A fitted model's guesses for real and hypothetical materials (not calculations):

[ML-r²SCAN] Ag6 Au18 In6 Mg17 Mn3 (I-4c2): estimated energy gap = 0.00 eV